compound  symmetry  theory  hole mass [m0]
In2Mn2O7  Fd-3m  ML-r2SCAN+U  2.4
CdBeTe$_2$  P$\bar{4}$m2, #115  ML-r2SCAN+rVV10  0.5
C$_{14}$H$_{12}$N$_2$O$_4$Pb  P$\bar{1}$, #2  ML-r2SCAN+rVV10  8
Tl3FeCo3Cl11  R-3m  ML-r2SCAN+U+rVV10  6